Machine-learning estimates, not calculations

Formula & Functional & Remark & Work of separation [J/m²] \\
\hline
Fm-3m PaAs(100) on I-42d ZnSnP2(110) & estimated r2SCAN+rVV10 & this method failed a lab check: work of separation & 1.4 \\
film of Ca(111) on ThO2(110) & estimated r2SCAN+rVV10 & this method failed a lab check: a work of adhesion's change between two substrates & 1 \\